Surrogate-model predictions

## scandium(0001) on top of titanium monosilicide (210) (FeB structure)
ML-predicted r²SCAN+rVV10 results
remark: this method has passed no lab check, and failed one on pairs that react
reversible work per unit area to separate the interface into two free surfaces: 3.03 J m⁻²

## tetragonal strontium disulfide (112)/layered hexagonal MgMoN2(10-12) interface
ML-predicted r²SCAN+rVV10 results
work per unit area to separate the interface into two free surfaces: 1.17 J m⁻²

## face-centered cubic palladium(111)/hexagonal tantalum disilicide (10-11) interface
ML-predicted r²SCAN+rVV10 results
work per unit area to separate the interface into two free surfaces: 4.33 J m⁻²

## body-centered cubic potassium(100)/orthorhombic zirconium digermanide (021) interface
ML-predicted r²SCAN+rVV10 results
work per unit area to separate the interface into two free surfaces: 1.05 J m⁻²

## cubic BaNbO3(100)/cubic ruthenium aluminide (100) interface
ML-predicted r²SCAN+rVV10 results
work per unit area to separate the interface into two free surfaces: 4.65 J m⁻²

## tetragonal MnGa(001)/cubic gallium arsenide (110) interface
ML-predicted r²SCAN+rVV10 results
remark: this method failed a lab check: work of separation
work per unit area to separate the interface into two free surfaces: 2.26 J m⁻²

## inverse perovskite Ti3InN(110)/B2 TbZn(110) interface
ML-predicted r²SCAN+rVV10 results
work per unit area to separate the interface into two free surfaces: 3.1 J m⁻²

## anti-ThCr2Si2-type Gd2BiO2(001)/tetragonal iron palladium (101) interface
ML-predicted r²SCAN+rVV10 results
work per unit area to separate the interface into two free surfaces: 3.05 J m⁻²

## indium(101) on top of yttrium orthosilicate (001) (X2 oxyorthosilicate structure)
ML-predicted r²SCAN+rVV10 results
remark: this method failed a lab check: a work of adhesion's change between two substrates
reversible work per unit area to separate the interface into two free surfaces: 0.76 J m⁻²

## orthorhombic disilicon dinitride oxide (100)/orthorhombic magnesium silicon nitride (010) interface
ML-predicted r²SCAN+rVV10 results
work per unit area to separate the interface into two free surfaces: 3.41 J m⁻²

## monoclinic titanium monoxide (201)/tetragonal silver tetrafluoroaurate (110) interface
ML-predicted r²SCAN+rVV10 results
remark: this method failed a lab check: work of separation
work per unit area to separate the interface into two free surfaces: 4.33 J m⁻²

## tetragonal iron platinum (101)/cubic rubidium fluoride (100) interface
ML-predicted r²SCAN+rVV10 results
remark: this method failed a lab check: work of separation
work per unit area to separate the interface into two free surfaces: 0.39 J m⁻²

## β-Li3Sb(111)/orthorhombic potassium peroxide (111) interface
ML-predicted r²SCAN+rVV10 results
work per unit area to separate the interface into two free surfaces: 0.84 J m⁻²

## antifluorite dirhodium phosphide (100)/orthorhombic CaAg(001) interface
ML-predicted r²SCAN+rVV10 results
work per unit area to separate the interface into two free surfaces: 2.99 J m⁻²

## cubic Mo3Ge(100)/monoclinic zirconium trisulfide (001) interface
ML-predicted r²SCAN+rVV10 results
remark: this method failed a lab check: work of separation
work per unit area to separate the interface into two free surfaces: 2.07 J m⁻²

## hexagonal Nb3S4(10-10)/cubic magnesium aluminate (110) interface
ML-predicted r²SCAN+rVV10 results
remark: this method failed a lab check: work of separation
work per unit area to separate the interface into two free surfaces: 1.12 J m⁻²